Surrogate-model predictions

TiSi₂(010) [Fddd] covered by PtSe₂(0001) by surrogate r2SCAN+rVV10 => work of separation per unit area 0.9 J/m^2
CaCl₂(110) covered by ScPtSb(110) by surrogate r2SCAN+rVV10 => work of separation per unit area 0.5 J/m^2
CuAlTe₂(110) covered by NaO(10-10) by surrogate r2SCAN+rVV10 => work of separation per unit area 1.2 J/m^2
cubic GeTe(111) covered by rhombohedral InSe(0001) by surrogate r2SCAN+rVV10 => work of separation per unit area 0.4 J/m^2
Pnma GdGaO3(100) on P63mc ZnO(10-10) by surrogate r2SCAN+rVV10 => work of separation per unit area 2 J/m^2
Pd(111) on Ta-ended TaB2(0001) (aluminium diboride structure) by surrogate r2SCAN+rVV10 (remark: this method has passed no lab check, and failed one on pairs that react) => interface separation energy 5.5 J/m^2
Na₂S(111) covered by CaF₂(111) by surrogate r2SCAN+rVV10 => work of separation per unit area 0.3 J/m^2
MgCl₂(0001) covered by Ni₃N(0001) by surrogate r2SCAN+rVV10 (remark: this method failed a lab check: work of separation) => work of separation per unit area 0.3 J/m^2
TeO₃(01-12) covered by Nb₂B₃(010) by surrogate r2SCAN+rVV10 (remark: this method failed a lab check: work of separation) => work of separation per unit area 6.7 J/m^2
V₃S(110) covered by HfH₂(112) by surrogate r2SCAN+rVV10 => work of separation per unit area 3 J/m^2
BaMoO₃(100) covered by Ag(100) by surrogate r2SCAN+rVV10 => work of separation per unit area 1.4 J/m^2
Fm-3m TaC(100) on Pnma NdBO3(101) by surrogate r2SCAN+rVV10 (remark: this method failed a lab check: work of separation) => work of separation per unit area 0.7 J/m^2
RbLuSe₂(0001) covered by HgF₂(111) by surrogate r2SCAN+rVV10 => work of separation per unit area 0.8 J/m^2
TiB₂(0001) covered by Ti(0001) by surrogate r2SCAN+rVV10 => work of separation per unit area 8.6 J/m^2
Pmmn Ag3Sn(001) on P63/mmc Ti2AlN(10-10) by surrogate r2SCAN+rVV10 => work of separation per unit area 2 J/m^2
I4/mcm Nb5Ge3(101) on Pm-3m NdZn(110) by surrogate r2SCAN+rVV10 => work of separation per unit area 2.8 J/m^2